Surrogate-model predictions

Calculations on the nearest-neighbour pair of an extra Co atom between lattice sites and a single C atom replacing O in monoclinic HfO2 in P21/c with ML-predicted HSE06 yield a fixed-charge binding energy for C_O(+3) + Co_i(+2) → C_O–Co_i(+5) of -0.41 eV.

With surrogate r2SCAN, we obtain for Y_Si–V_Si pair with charge -2 in silicon an energy barrier for diffusion (excluding formation) of 2.57 eV.

Calculations on substitutional B on the In sublattice paired with a Ga atom at an interstitial site in crystalline InGaZnO4, with Ga and Zn ordered in rows with ML-predicted HSE06 (remark: shallow levels aren't counted) yield a charge transition level (+1/0) below the conduction band minimum of 0.15 eV.

Calculations on vacancy-mediated bromine diffusion in ZnTe in F-43m (zinc-blende, on Te's site, paired with a vacancy of Te, charge +3) with estimated r2SCAN yield a migration barrier of 1.4 eV.

With estimated HSE06, we obtain for Ag on the Ge sublattice next to a single As atom replacing Ge in germanium a reaction energy gain for Ag_Ge(-2) + As_Ge(+1) → Ag_Ge–As_Ge(-1) of 1.01 eV.

Calculations on a vacant N site and the Lu_Al substitutional defect on neighbouring sites in w-AlN with ML-estimated HSE06 (remark: shallow levels aren't counted) yield a transition level above valence band (-1/-2) of 5.13 eV.

With ML-estimated HSE06, we obtain for the Ca_Ga-Si_As pair in zinc-blende GaAs in F-43m a binding energy (Fermi level at the valence band's top) of 0.14 eV.

With ML-estimated HSE06, we obtain for the As_Ga-Cu_Ga pair in zinc-blende GaP a binding energy (attraction positive) for As_Ga(0) + Cu_Ga(-2) → As_Ga–Cu_Ga(-2) of 0.15 eV.

With ML-estimated HSE06, we obtain for a nearest-neighbor pair of a lithium atom at an interstitial site and zinc at a germanium site in rutile GeO2 a charge-neutral pair binding energy of 3.78 eV.

Calculations on the C_N-Sr_Ga complex in wurtzite GaN with estimated HSE06 (remark: shallow levels aren't counted) yield a +4/+2 ionization level above the VBM of 0.56 eV.

With ML-estimated HSE06, we obtain for Ta at a site normally held by Ga directly beside a single Si atom replacing Ga in beta-Ga2O3 in C2/m an energy gain upon Si_Ga(+1) + Ta_Ga(0) → Si_Ga–Ta_Ga(+1) of 0.02 eV.

With estimated HSE06, we obtain for carbon in place of one silicon atom paired with substitutional magnesium on the silicon sublattice in β-Si3N4 a pair binding energy (C_Si(+1) + Mg_Si(0) → C_Si–Mg_Si(+1)) of 1.54 eV.